At the ML-DFT-r2SCAN level, the Y_Ga + Ga_Y antisite pair in GaY$_{2}$N$_{3}$ [No. 9] (charge: 0) shows an energy to exchange two nearby atoms of 2.25 eV.
At the ML-r2SCAN+rVV10 level, the In_S + S_In antisite pair in ZnScInS$_{4}$ [No. 74] (charge: 0) shows an energy to exchange two nearby atoms of 5.20 eV.